About these data: all values are estimated by a machine-learned model of the named method and are neither calculated nor measured. Some random noise has been added.

Method: estimated r²SCAN; property: dopant segregation energy; structure: the Pt_i defect at the interface between amorphous Nb₂O₅ and Si(100) (remark: an idealized interface; a learned potential made the glass); value: -1.5 eV.
For the ($\mathrm{La_{Ga}}$ + $\mathrm{Au_{Ga}}$) complex in 3C-GaP, the estimated HSE06 binding energy (positive if they attract) (between neutral defects) is 0.5 eV.
Estimated HSE06 | a defect pair of a substitutional vanadium impurity and F at an interstitial site in diamond cubic silicon (Fd-3m, no. 227) | binding energy E_b for neutral pair from neutral constituents (positive = bound) | 2.2 eV
For a vacancy of O next to As on Si's site in ZrSiO4 (I41/amd), the estimated HSE06 binding energy (positive if they attract) (between neutral defects) is 3.0 eV.
Within estimated r2SCAN+rVV10, the relaxed separation energy per unit area for NiAl(110) deposited over fluorine at 1/3 monolayer coverage on Y-terminated aluminium diboride-type YB₂(0001) (remark: this method has passed no lab check, and failed one on pairs that react) comes to about 1.3 J/m².
For one chlorine atom in an interstitial position at an interface site in the NiSi₂/Ge(111) stack (remark: an idealized interface), the dopant segregation energy at the estimated r²SCAN level of theory is about -0.44 eV.
The estimated r²SCAN value of the interface segregation energy for a single gallium atom replacing Si in the interfacial region of amorphous TiO₂/Si(100) (remark: an idealized interface; a learned potential made the glass) is -0.2 eV.
The estimated r2SCAN+rVV10 number for the impurity-modified work of separation of Au(111) bonded to fluorite-type SrF₂(111) with chlorine at 2/3 monolayer coverage in between (remark: this method failed a lab check: a work of adhesion's change between two substrates) is 0.4 J/m².
For the binding energy (positive if they attract) (between neutral defects) of the Sc_Si-Mg_Si complex in zinc blende Si0.5Ge0.5 (modeled as an ordered alloy), estimated HSE06 yields 0.69 eV.
What does estimated HSE06 give for the binding energy (positive if they attract) (between neutral defects) of a Sc_Ge-Ca_Ge pair in zinc-blende Si0.5Ge0.5 (chemically ordered alloy)? 1.7 eV.
We report the estimated r²SCAN dopant segregation energy (positive if the dopant prefers the semiconductor interior to every interface site) for a single gallium atom replacing Si at the junction of Mo and Si(110) (remark: an idealized interface) as about -1.2 eV.
Result for an interface between Bi and Ge(111) containing the H_i defect (remark: an idealized interface), estimated r²SCAN level, segregation energy: about -1.0 eV.
System: the vacancy–Ga complex (V_{O}–Ga_{Ti}) in anatase titanium dioxide; functional: estimated HSE06; association energy for neutral pair from neutral constituents (positive if bound): 2.79 eV.
